Estimated by a model fitted to DFT

HfZrO4 in Pc, 1NN complex of C at a site normally held by O with Cu at a site normally held by Zr, an ordered alloy; estimated HSE06 (remark: shallow levels aren't counted); transition level above valence band (+2/+1) 2.65 eV
α-Al2O3 in R-3c, 1NN complex of one O atom in an interstitial position with a single Ni interstitial; ML-predicted HSE06 (remark: shallow levels aren't counted); +2/+1 level, VBM-referenced 2.61 eV
α-quartz SiO2 in P3221, Be substituting for Si next to an extra, interstitial Na atom; estimated HSE06 (remark: shallow levels aren't counted); thermodynamic charge transition level (0/-1) from the valence band 1.95 eV
monoclinic HfO2, interstitial Cu next to interstitial Na; estimated HSE06 (remark: shallow levels aren't counted); transition level above valence band (+2/0) 4.53 eV
anatase TiO2 in I41/amd, nearest-neighbour configuration of Zn substituting for Ti and Mo at a site normally held by Ti; surrogate HSE06 (remark: shallow levels aren't counted); -1/-2 thermodynamic level (from VBM) 3.6 eV
fluorite CaF2, hafnium at a calcium site next to strontium on the calcium site; ML-estimated HSE06 (remark: shallow levels aren't counted); location of ε(0/-1) above the valence band edge 9.03 eV
rutile SnO2 in P42/mnm, Nb on Sn's site next to Si on Sn's site; ML-estimated HSE06 (remark: shallow levels aren't counted); ε(+2/+1) referenced to the valence band edge 0.22 eV
cubic Y2O3 in Ia-3, Li replacing an Y atom next to Sc on the Y site; estimated HSE06 (remark: shallow levels aren't counted); -1/-2 ionization level above the VBM 1.4 eV
B1 MgO, Zr_Mg-Co_i complex; ML-predicted HSE06 (remark: shallow levels aren't counted); +5/+4 level relative to the VBM 0.27 eV
diamond, one Mg atom in place of a host C atom as a nearest neighbour of the Hf_C substitutional defect; ML-HSE06 (remark: shallow levels aren't counted); -1/-2 charge-state transition energy above the VBM 5 eV
wurtzite ZnO, substitutional C on the O site and Ag on the Zn sublattice side by side; surrogate HSE06 (remark: shallow levels aren't counted); location of ε(+1/0) above the valence band edge 1.63 eV
InGaZnO4 in P2/m, N-on-O substitution in the first coordination shell of the K-on-Zn substitution, an ordered alloy; ML-HSE06 (remark: shallow levels aren't counted); E(+3/+1) − E_VBM 1.55 eV
zircon, ZrSiO4, Sc on Zr's site next to Ti on Si's site; surrogate HSE06 (remark: shallow levels aren't counted); transition level above valence band (-1/-2) 5.42 eV
bulk 2H-MoS2, Ge_Mo-La_Mo complex; ML-estimated HSE06 (remark: shallow levels aren't counted); 0/-1 ionization level above the VBM 0.34 eV
4H-SiC, O_Si-Zn_C pair; ML-estimated HSE06 (remark: shallow levels aren't counted); transition level above valence band (-1/-2) 2.38 eV
cubic Sc2O3, B on Sc's site next to Si on O's site; ML-predicted HSE06 (remark: shallow levels aren't counted); (+4/+2) level measured from the valence band maximum 2.83 eV